# Values estimated by a neural network for possibly hypothetical materials

Crystal & Symmetry & Case & Method & Conduction-band effective mass [mₑ] \\
\hline
LaY2Mn3Cu3S9 & P2_1/m, no. 11 & - & ML-r2SCAN & 1.2 \\
Er3Mg4GaF20 & Immm, no. 71 & - & ML-r2SCAN & 0.6 \\
Ba2Mg3Mn4In3F25 & R3m, no. 160 & - & ML-r2SCAN+U & 0.8 \\
Rb2NpZrO6 & Fm-3m, no. 225 & - & ML-r2SCAN & 4 \\
CsScGeCl6 & P312, no. 149 & - & ML-r2SCAN+rVV10 & 17 \\
CaMn2HgBr4Cl4 & C2/c, no. 15 & - & ML-r2SCAN+U+rVV10 & 0.7 \\
K3Rb2I2Cl3O20 & Cmce, no. 64 & - & ML-r2SCAN & 2.0 \\
Sr2Ti6O11N2 & C2/m, no. 12 & - & ML-r2SCAN & 3 \\
CsRb3Au4 & R-3m & - & ML-r2SCAN & 0.26 \\
CsAsH2 & Pmmn, no. 59 & - & ML-r2SCAN & 0.5 \\
Zn2SnH3F9 & Pmmm, no. 47 & - & ML-r2SCAN & 1.1 \\
Zn3Te2S & P31m & carriers: both & ML-HSE06 with spin-orbit coupling where it matters, over all directions & 0.17 \\
CsK7Li8Mg8O16 & Pmn2_1, no. 31 & - & ML-r2SCAN & 0.5 \\
KNaCaThSe4 & P2_1/c, no. 14 & - & ML-r2SCAN+rVV10 & 0.8 \\
NaHg2Cl5 & Cmcm & - & ML-r2SCAN+rVV10 & 0.5 \\
CsTl3Cr3Fe4AsO16 & P21/m & - & ML-r2SCAN & 6 \\
Pa3In2AsS12 & C2, no. 5 & - & ML-r2SCAN+rVV10 & 10 \\
Cs3ZnBr5 & I4/mcm, no. 140 & - & ML-r2SCAN+U+rVV10 & 0.4 \\
Sc2CuIrSb2 & Pm & - & ML-r2SCAN & 0.8 \\
La3Sb5O12 & I-43m, no. 217 & - & ML-r2SCAN, without spin-orbit coupling, over all directions & 4 \\
Sr9B3AsP2O9 & Cmcm & - & ML-r2SCAN & 0.8 \\
GaSnSbO6 & P-31c, no. 163 & - & ML-r2SCAN & 0.22 \\
ordered Cd0.25Zn0.75S & P-43m, no. 215 & carriers: electrons & ML-HSE06 with spin-orbit coupling where it matters, over all directions & 0.21 \\
RhI2Cl & C2/m, no. 12 & - & ML-r2SCAN+U+rVV10 & 1.3 \\
yttrium orthophosphate & Pna2_1, no. 33 & - & ML-HSE06 with spin-orbit coupling where it matters, over all directions & 2.1 \\
Ga2OSe2 & P2_1/c, no. 14 & - & ML-r2SCAN & 0.4 \\
CsKCa2Br6 & P6_3/mmc, no. 194 & - & ML-r2SCAN+rVV10 & 0.4 \\
K2Mo3S4 & R-3 & - & ML-r2SCAN & 2.6 \\
Na3Y4P9O32 & P1, no. 1 & - & ML-r2SCAN & 15 \\
Eu8TeAs8Br7O16 & P2_1/m, no. 11 & - & ML-r2SCAN & 1.4 \\
Sr2Sc4Ni4GeO17 & P-1 & - & ML-r2SCAN & 3 \\
KGaAl2SnP4 & R32, no. 155 & - & ML-r2SCAN+rVV10 & 0.4 \\